Rough figures, taken from calculations and perturbed at random.

What does approximate HSE06 hybrid DFT give for the binding energy of the complex for Ga_Si⁻ + O_i²⁻ ⇌ (Ga_Si–O_i)³⁻ (positive if bound) of the O_i–Ga_Si center in 4H-SiC (P63mc, No. 186)? about -0.92 eV.
The approximate HSE06 hybrid DFT result for the binding energy of the complex for neutral defects (positive if bound) of the W_Mo–O_S center in molybdenite (MoS2) (P63/mmc, No. 194) is about 0.2 eV.
This section concerns the V_N–B_N center in hexagonal BN (remark: B_N(+1) may not be converged), whose binding energy of the complex for Fermi energy at the valence band edge (positive if bound) in approximate HSE06 hybrid DFT is 0.12 eV.
Estimated migration energy (E_m) for three-dimensional transport for vacancy-assisted diffusion of substitutional nitrogen on carbon sites in 3C-SiC (q=+2, unpaired electrons: 1) (approximate HSE06 hybrid DFT): about 4.3 eV.
Within approximate HSE06 hybrid DFT, the metastable double acceptor level (-/2-) above E_v for the Ga_Mg–Ga_Mg center in B1 MgO comes to 5.58 eV.
Here the binding energy of the complex for F_S⁻ + Re_Mo⁰ ⇌ (F_S–Re_Mo)⁻ (positive if bound) for the Re_Mo–F_S center in 2H-MoS2 (P63/mmc, No. 194) (remark: the donor level of Re_Mo is probably too deep) is given by approximate HSE06 hybrid DFT as about 0.47 eV.
The segregation energy E_seg from the AlAs interior for tellurium occupying the arsenic site at the boundary between the AlAs layer and the underlying GaAs(001) (1.56×10¹⁴ cm⁻²), according to approximate r2SCAN meta-GGA, is about -0.05 eV.
